Surrogate-model predictions

quartz (SiO2) (P3221), interstitial Na atom and a single Cd atom replacing Si on neighbouring sites
functional: ML-estimated HSE06
energy gain upon Cd_Si(-2) + Na_i(+1) → Cd_Si–Na_i(-1): 2.58 eV